Properties predicted by machine learning for known or invented materials

ML-r²SCAN run on hafnium carbide (HfC₇) (space group P4/mmm) finished: reflectivity for light of wavelength 450 nm = 34 %
ML-r²SCAN run on intermetallic LaV₂Zn (space group P4/mmm) finished: reflectivity for light of wavelength 450 nm = 58 %
ML-r²SCAN run on Sr₃Ga₂Cu₆H₂Rh₉ (space group I4̄c2) finished: reflectivity for light of wavelength 450 nm = 54 %
ML-r²SCAN run on MgHf4Zr4 (space group I4/mmm) finished: reflectivity for light of wavelength 450 nm = 52 %
ML-r²SCAN run on Ba₄Sc₂Al₆Zn₃Cu₂ (space group I4̄m2) finished: reflectivity for light of wavelength 450 nm = 51 %
ML-r²SCAN run on Sc3Ge4 (space group Cmcm) finished: reflectivity for light of wavelength 450 nm = 51 %
ML-r²SCAN run on Zr2Sc2Fe3Co (space group R3m) finished: reflectivity for light of wavelength 450 nm = 52 %
ML-r²SCAN run on intermetallic Sr₂MgGa₇ (space group P4̄m2) finished: reflectivity for light of wavelength 450 nm = 61 %
ML-r²SCAN run on Ca₃Y₂As₅Pd₆Pt₄ (space group P3m1) finished: reflectivity for light of wavelength 450 nm = 43 %
ML-r²SCAN run on intermetallic Mg₂₀Cu₂Ag₃Rh₂₅ (space group P2/m) finished: reflectivity for light of wavelength 450 nm = 51 %
ML-r²SCAN run on Sr₂CaDyAl₆V₄ (space group P4/mmm) finished: reflectivity for light of wavelength 450 nm = 51 %
ML-r²SCAN run on intermetallic Y₃Ni₇Zn₂ (space group Immm) finished: reflectivity for light of wavelength 450 nm = 55 %
ML-r²SCAN run on barium cobalt zinc germanide (BaCoZn₂Ge) (space group P4/mmm) finished: reflectivity for light of wavelength 450 nm = 49 %
ML-r²SCAN run on intermetallic Hf₂Rh₃Pt₂ (space group C2/m) finished: reflectivity for light of wavelength 450 nm = 51 %
ML-r²SCAN run on intermetallic HfFeRhIn (space group F4̄3m) finished: reflectivity for light of wavelength 450 nm = 44 %
ML-r²SCAN run on nickel iridium telluride (Ni₂IrTe) (space group P4/mmm) finished: reflectivity for light of wavelength 450 nm = 57 %
ML-r²SCAN run on thallium iridium oxide (TlIr₃O₄) (space group Pm3̄n) finished: reflectivity for light of wavelength 450 nm = 35 %
ML-r2SCAN+rVV10 run on CuAgGe₆Se₈ (space group P2/m) finished: reflectivity for light of wavelength 450 nm = 44 %
ML-r2SCAN+rVV10 run on SnTe₂Se₄S₂ (space group Fm3̄m) finished: reflectivity for light of wavelength 450 nm = 50 %
ML-r²SCAN run on yttrium aluminum gallium nitride (YAlGaN) (space group Pmmm) finished: reflectivity for light of wavelength 450 nm = 52 %
ML-r²SCAN run on calcium aluminum silicide (CaAl₄Si₃) (space group P4/mmm) finished: reflectivity for light of wavelength 450 nm = 59 %
ML-r2SCAN+rVV10 run on rubidium uranium sulfide (Rb₄U₃S₁₀) (space group P6̄) finished: reflectivity for light of wavelength 450 nm = 23 %
ML-r²SCAN run on uranium nickel arsenide (UNi₂As₂) (space group I4/mmm) finished: reflectivity for light of wavelength 450 nm = 44 %
ML-r²SCAN run on Rh6ZnGa5 (space group P21/c) finished: reflectivity for light of wavelength 450 nm = 48 %